Estimated by a model fitted to DFT

| formula | space group | case | functional | remark | result |
|---|---|---|---|---|---|
| 4H-SiC | - | nearest-neighbour pair of F at an interstitial site and W on the Si sublattice | ML-HSE06 | - | binding energy of the pair in charge state +3 -0.35 eV |
| alpha-Al2O3 | R-3c | Zr-on-Al substitution immediately neighbouring As occupying one O site | ML-estimated HSE06 | - | complex binding energy with E_F at the conduction band's bottom 0.45 eV |
| monoclinic HfO2 | P21/c | interstitial C next to interstitial Cu | ML-predicted HSE06 | - | binding energy (positive if they attract) (Fermi level at the host's own trapped hole's level) -3.11 eV |
| wurtzite GaN | - | complex of the V_Ga defect and P occupying one Ga site at nearest-neighbour separation | estimated HSE06 | - | pair binding energy (P_Ga(+2) + v_Ga(-2) → P_Ga–v_Ga(0)) 2.49 eV |
| monoclinic ZrO2 | - | B_Zr substitutional defect paired with substitutional Ta on the Zr site at nearest-neighbour distance | ML-predicted HSE06 | shallow levels aren't counted | thermodynamic charge transition level (+1/0) from the valence band 0.82 eV |
| α-quartz SiO2 | P3221 | Ge on the Si site next to an Y_Si substitution | ML-estimated HSE06 | shallow levels aren't counted | +1/0 level, VBM-referenced 0.97 eV |
| α-quartz GeO2 | P3121 | Al on Ge's site next to Te on O's site | ML-predicted HSE06 | shallow levels aren't counted | transition level above valence band (+1/0) 2.43 eV |
| cubic diamond (C) | - | complex of one Mg atom in place of a host C atom and Ti substituting for C at nearest-neighbour separation | estimated HSE06 | shallow levels aren't counted | ε(+2/+1) measured down from the conduction band edge 4.84 eV |
| c-Si | - | Al_Si-Au_Si complex | surrogate HSE06 | - | defect-pair binding energy for Al_Si(-1) + Au_Si(+1) → Al_Si–Au_Si(0) 1.14 eV |
| AlN | P63mc | Te_N–V_N pair in charge state +2, wurtzite | ML-r2SCAN | - | diffusion barrier 4.71 eV |
| rutile SnO2 | P42/mnm | S on O's site next to S on O's site | surrogate HSE06 | shallow levels aren't counted | ε(+4/+2) above the valence band maximum 0.88 eV |
| β-Ga2O3 | - | complex of substitutional Zn on the Ga sublattice and a N atom at an interstitial site | ML-HSE06 | - | reaction energy gain for Zn_Ga(-1) + N_i(0) → Zn_Ga–N_i(-1) 0.16 eV |
| wurtzite ZnO | P63mc | complex of Na replacing a Zn atom and Zr at a Zn site | ML-estimated HSE06 | - | binding energy for all-neutral constituents 3.59 eV |
| h-BN | P63/mmc | C on N's site next to Fe on B's site | surrogate HSE06 | - | binding energy (positive if they attract) (C_N(0) + Fe_B(+1) → C_N–Fe_B(+1)) 1 eV |